Machine-learning estimates, not calculations

Task: estimate the ML-estimated HSE06 result for F on C's site next to interstitial Na in 4H-SiC (P63mc).
Answer: binding energy (positive if they attract) (between neutral defects) 1.96 eV

Q: What does estimated HSE06 give for the molybdenum-fluorine pair (Mo(Ga)–F(N)) in alpha-gallium nitride?
A: The binding energy (positive if they attract) (between neutral defects) is 0.95 eV.

Q: What does ML-estimated HSE06 give for the hydrogen-sodium pair (H(i)–Na(Hf)) in monoclinic hafnium oxide (P2_1/c)?
A: The binding energy (positive if they attract) (Na_Hf(-1) + H_i(+1) → Na_Hf–H_i(0)) is 0.87 eV.

Q: What does ML-HSE06 give for La on In's site next to interstitial F in bixbyite In2O3 (Ia-3)?
A: The binding energy (positive if they attract) (Fermi level at the conduction band's bottom) is 0.56 eV.

Task: estimate the estimated HSE06 result for the oxygen-nitrogen pair (O(i)–N(O)) in β-gallium oxide (C2/m) (remark: shallow levels aren't counted).
Answer: transition level above valence band (+1/0) 2.22 eV

Task: estimate the surrogate HSE06 result for the indium-silver pair (In(Si)–Ag(Si)) in c-silicon.
Answer: binding energy (positive if they attract) (between neutral defects) 1.4 eV

Task: estimate the ML-estimated HSE06 result for the vacancy-nitrogen pair (V(Si)–N(O)) in α-quartz silica.
Answer: binding energy (positive if they attract) (N_O(+1) + v_Si(0) → N_O–v_Si(+1)) 4.84 eV

Q: What does ML-HSE06 give for the iron-lanthanum pair (Fe(i)–La(Al)) in α-alumina (R-3c) (remark: shallow levels aren't counted)?
A: The transition level above valence band (0/-1) is 8.01 eV.